{"compound": "BaSc2SnAu4S8", "space_group": "P2/c", "system": "(111) surface, from the bulk band edges", "method": "ML-HSE06", "ionization energy [eV]": 5.73}
{"compound": "Rb3PSe4", "space_group": "I-43m", "system": "(110) surface, from the bulk band edges", "method": "ML-HSE06", "ionization energy [eV]": 4.20}
{"compound": "RbAgO", "space_group": "Pnma", "system": "(010) surface, from the bulk band edges", "method": "ML-r2SCAN", "ionization energy [eV]": 3.49}
{"compound": "NaLi2Bi", "space_group": "P-3m1", "system": "(0001) surface, from the bulk band edges", "method": "ML-HSE06", "ionization energy [eV]": 2.55}
{"compound": "BaNiO2(O2)", "space_group": "P-1", "system": "(100) surface, from the bulk band edges", "method": "ML-r2SCAN", "ionization energy [eV]": 4.96}
{"compound": "Y16Bi15VO48", "space_group": "P1", "system": "(001) surface, from the bulk band edges", "method": "ML-HSE06", "ionization energy [eV]": 4.49}
{"compound": "magnesium hafnate", "space_group": "P-3m1", "system": "(10-10) surface, from the bulk band edges", "method": "ML-r2SCAN", "ionization energy [eV]": 5.87}
{"compound": "TlGaFe2O6", "space_group": "P1", "system": "(001) surface, from the bulk band edges", "method": "ML-r²SCAN+U", "ionization energy [eV]": 6.52}
{"compound": "Cu2ZnSiTe2Se2", "space_group": "Fmm2", "system": "(100) surface, from the bulk band edges", "method": "ML-HSE06", "ionization energy [eV]": 5.30}
{"compound": "Y6OsI10", "space_group": "P-1", "system": "(100) surface, from the bulk band edges", "method": "ML-HSE06", "ionization energy [eV]": 4.38}
{"compound": "CsHf4O7N", "space_group": "C2/c", "system": "(11-1) surface, from the bulk band edges", "method": "ML-HSE06", "ionization energy [eV]": 6.16}
{"compound": "Ruddlesden–Popper Sr2FeO3F", "system": "(001) surface, from the bulk band edges", "method": "ML-HSE06", "ionization energy [eV]": 4.68}